Estimates, from a fitted model

For FeY₂S₄: ML-estimated static dielectric constant ε_s ≈ 13.1
The room-temperature ML-estimated static dielectric constant of Ca2MgMoO6 comes to 20.6.